Machine-learning estimates, not calculations

Crystal & Theory & Remark & Interface separation energy [J/m^2] \\
\hline
AlB2 (0001) on a KSmS2 (0001) substrate & surrogate r2SCAN+rVV10 & this method failed a lab check: work of separation & 0.33 \\
Fd-3m PrPt2(111) on Cmc21 Mg2PN3(100) & surrogate r2SCAN+rVV10 & this method failed a lab check: work of separation & 2.04 \\